Estimated by a model fitted to DFT

{"formula": "o-HfO2", "sg": "Pca21", "case": "La_Hf substitution paired with a Li_Hf substitution", "xc": "ML-predicted HSE06", "remark": "shallow levels aren't counted", "position of the -2/-4 level above the VBM [eV]": 2.11}
{"formula": "α-quartz SiO2", "case": "F_i-Na_i complex", "xc": "estimated HSE06", "remark": "shallow levels aren't counted", "ε(0/-2) above the valence band maximum [eV]": 7.52}
{"formula": "α-Al2O3", "case": "Na on Al's site next to interstitial O", "xc": "ML-predicted HSE06", "remark": "shallow levels aren't counted", "ε(+2/+1) − E_V [eV]": 0.4}
{"formula": "monoclinic ZrO2", "sg": "P21/c", "case": "first-neighbour pair formed by Mo on the Zr sublattice and one Ga atom in place of a host Zr atom", "xc": "ML-estimated HSE06", "remark": "shallow levels aren't counted", "0/-1 charge-state transition energy above the VBM [eV]": 3.5}